Machine-learning estimates (not first-principles results).

crystal & functional & remark & low-frequency dielectric constant \\
\hline
amorphous Si92Li8 oxide & ML-r²SCAN & a learned potential made the glass & 4.2 \\
Ti$_{0.88}$Zr$_{0.12}$O$_{0.33}$N$_{1.11}$ glass & ML-r²SCAN & a learned potential made the glass & 35 \\
Nb$_2$O$_5$-ZnO-Ta$_2$O$_5$-SrO glass (31.1 mol% SrO, 18.9 mol% Nb$_2$O$_5$ and 16.2 mol% Ta$_2$O$_5$, balance ZnO) & ML-r²SCAN & a learned potential made the glass & 17 \\
Hf$_{0.6}$Y$_{0.33}$Si$_{0.07}$O$_{0.73}$N$_{0.73}$ glass & ML-r²SCAN & a learned potential made the glass & 22 \\